ML-r2SCAN with hybrid band edges gives a-Nb0.6Sc0.4O1.8N0.2 deposited on Si (remark: a learned potential made the glass; this method failed a lab check) a conduction band offset (Nb0.6Sc0.4O1.8N0.2 relative to Si) of 0.26 eV.
ML-r2SCAN with HSE06 band edges gives Mo3Ga on Ge(110) (remark: this method failed a lab check) an n-type barrier height of 0.52 eV.
ML-r2SCAN+rVV10 gives CoGa3 (100) grown on Mo2N (001) (remark: this method failed a lab check) a work of separation of 2.88 J m⁻².
ML-r2SCAN gives La3NbO7 (space group P-1) (remark: without LO-TO splitting) a maximum zone-center phonon frequency (no LO-TO splitting) of 784 cm⁻¹.
ML-r2SCAN+rVV10 predicts that In(101) on C-ended Ti3AlC(001) (antiperovskite structure) (remark: this method failed a lab check) has a work of separation of 1.82 J m⁻².
ML-r2SCAN+U predicts that Zr4Co2W5O20 (space group P4/ncc, no. 130) has a bulk modulus of 215 GPa.
ML-PBEsol gives La2BeC2 (space group I4/mmm, no. 139) a bulk modulus of 88 GPa.
ML-RPBE gives a (111)-oriented FeNi3 surface (space group Pm-3m, no. 221) an adsorption energy of CO calculated with the RPBE functional of -1.36 eV.
ML-HSE06+SOC gives In0.3125Ga0.6875As0.8125P0.1875/In0.4375Al0.5Ga0.0625As0.25Sb0.75 on In0.5625Ga0.4375As(110) (remark: this method failed a lab check) a ΔE_c (In0.4375Al0.5Ga0.0625As0.25Sb0.75 relative to In0.3125Ga0.6875As0.8125P0.1875) of 0.71 eV.
ML-HSE06+SOC gives an Al0.75Ga0.25As0.625Sb0.375/InAs0.25P0.625Sb0.125 heterostructure (substrate: InAs(110)) (remark: this method failed a lab check) a ΔE_c (InAs0.25P0.625Sb0.125 relative to Al0.75Ga0.25As0.625Sb0.375) of -0.74 eV.
ML-PBEsol predicts that the (0001) surface of Zr2ZnS (space group P63/mmc) has a surface formation energy of 1.48 J m⁻².
ML-r2SCAN predicts that Pd at infinite dilution in Ag (elemental silver) has a solution energy relative to the elemental solute of -0.22 eV.